Surrogate-model predictions for possibly hypothetical materials:

ML-r2SCAN+rVV10 with HSE06 band edges run on P-3m1 Rb2PtC2(10-10) on 4H SiC(11-20) finished: valence offset (film less substrate) = 2.13 eV
an ML model of a dielectric-dependent hybrid+SOC run on junction between LaxBi1−xScO3 (x = 0.5) and NaTaO3 (substrate: Ba0.5Sr0.5Hf0.25Sn0.75O3(001)) (remark: this method failed a lab check) finished: electron barrier from the first layer into the second = -0.57 eV